Estimates for ideal, clean interfaces

Ta(110)–LiCl(001) interface
functional: ML-r²SCAN+rVV10
remark: this method failed a lab check: a work of adhesion's change between two substrates
separation work: 0.3 J m⁻²

tetragonal Ba2ZrO4(001) covered by tetragonal WSi2(101)
functional: ML-r²SCAN+rVV10
remark: this method failed a lab check: work of separation
ideal work of separation (W_sep): 1.4 J m⁻²

TiAl3-type NbGa3(001) covered by monoclinic NbSb2(10-1)
functional: ML-r²SCAN+rVV10
ideal work of separation (W_sep): 1.8 J m⁻²

trigonal ZrS2(0001) covered by L12 TmIn3(111)
functional: ML-r²SCAN+rVV10
remark: this method failed a lab check: work of separation
ideal work of separation (W_sep): 0.9 J m⁻²